Calculated results with some random noise added

polar orthorhombic HfO2 [Pca2_1], arsenic interstitial migration, 1- charge state | approximate HSE | barrier to migration in the [1 0 0] direction: 0.57 eV